Machine-learning estimates, not calculations

Compound  Space group  Case  Functional  Remark  Result
monoclinic ZrO2  -  complex of Se substituting for O and substitutional Y on the Zr sublattice  ML-predicted HSE06  -  defect-pair binding energy for Se_O(+4) + Y_Zr(-1) → Se_O–Y_Zr(+3) 1.11 eV
Hf0.5Zr0.5O2 in hafnia's polar orthorhombic form, with Hf and Zr in alternate (001) planes  -  La-on-Zr substitution directly beside one Cu atom in an interstitial position  estimated HSE06  shallow levels aren't counted  transition level for +2/+1 relative to the VBM 0.77 eV
β-Ga2O3  -  Pd in interstitial configuration [+2]  estimated r2SCAN  -  migration barrier 0.89 eV
SiC  F-43m  interstitial Ca atoms in charge state +2, 3C  ML-r2SCAN  -  kinetic barrier to long-range diffusion 2.26 eV
diamond cubic Si  -  interstitial Li next to interstitial Li  estimated HSE06  shallow levels aren't counted  +2/0 thermodynamic level (from VBM) 0.96 eV
c-BN  -  Ag occupying one B site in the first coordination shell of C occupying one N site  ML-predicted HSE06  -  association energy for Ag_B(0) + C_N(-1) → Ag_B–C_N(-1) 1.25 eV
ferroelectric orthorhombic HfO2  -  Lu on the Hf sublattice in the first coordination shell of Na at an interstitial site  ML-estimated HSE06  -  energy lowering upon pairing, Lu_Hf(-1) + Na_i(+1) → Lu_Hf–Na_i(0) 0.27 eV
zinc-blende SiGe  -  Al_Si-O_Si complex, an ordered alloy  estimated HSE06  -  binding energy in the neutral charge state 1.02 eV
zinc-blende InP  -  1NN complex of Ga substituting for P with Si at a site normally held by P  ML-HSE06  shallow levels aren't counted  0/-1 ionization level above the VBM 0.82 eV
wurtzite ZnO  -  complex of a Ga_O substitution and Li substituting for Zn  ML-estimated HSE06  -  pair binding energy (Ga_O(+3) + Li_Zn(0) + h⁺ → Ga_O–Li_Zn(+4)) 3.32 eV
hexagonal La2O3  -  Br on interstitial sites [-1]  estimated r2SCAN  -  kinetic barrier to long-range diffusion 0.92 eV
wurtzite GaN  P63mc  Cl_N-Ga_i pair  estimated HSE06  -  charge-conserving binding energy for Cl_N(0) + Ga_i(+1) + e⁻ → Cl_N–Ga_i(0) 0.68 eV
α-quartz GeO2  -  potassium atom at an interstitial site beside substitutional indium on the germanium sublattice  estimated HSE06  -  association energy for In_Ge(0) + K_i(+1) → In_Ge–K_i(+1) 0.48 eV
rock-salt TiN  -  Ba on the Ti site paired with a Ti vacancy  estimated r2SCAN  -  long-range migration barrier 4.17 eV
α-quartz SiO2  -  Zn_Si substitutional defect and C at a site normally held by O on neighbouring sites  ML-HSE06  -  fixed-charge binding energy for C_O(0) + Zn_Si(-2) → C_O–Zn_Si(-2) -0.08 eV
BAs  F-43m  Pd migration by the interstitial mechanism, zinc-blende, charge +2  ML-estimated r2SCAN  -  hopping barrier for long-range diffusion 1.62 eV
zinc-blende GaAs  -  Y at a site normally held by Ga and Mg on the Ga sublattice on neighbouring sites  ML-HSE06  -  energy lowering upon pairing, Mg_Ga(-1) + Y_Ga(0) → Mg_Ga–Y_Ga(-1) -0.01 eV
AlN  -  defect pair of an interstitial vanadium atom and an interstitial H atom  surrogate HSE06  shallow levels aren't counted  donor level (+1/0) above E_v 3.63 eV
rutile SnO2  -  C_Sn-Zr_Sn complex  estimated HSE06  -  binding energy evaluated at mid-gap 0.43 eV
sinoite (Si2N2O)  -  I substituting for O with Ga substituting for Si as its nearest neighbour  estimated HSE06  -  energy lowering upon pairing, Ga_Si(0) + I_O(+2) → Ga_Si–I_O(+2) 2.04 eV
Al2O3  R-3c  Si hopping via vacancies, corundum, on O's site, paired with a vacancy of O, charge 0  surrogate r2SCAN  -  energy barrier for diffusion (excluding formation) 3.59 eV
beta-Si3N4  P63/m  interstitial Mn atom paired with a single Sn atom replacing Si at nearest-neighbour distance  ML-predicted HSE06  -  binding energy with the Fermi level at the valence band's top 0.03 eV
zinc-blende GaP  F-43m  S on P's site next to interstitial Cu  estimated HSE06  shallow levels aren't counted  energy of the +2/0 transition above the valence band top 1.39 eV
hafnon, HfSiO4  -  complex of B substituting for Hf and interstitial H  ML-HSE06  shallow levels aren't counted  transition level for 0/-2 relative to the VBM 5.3 eV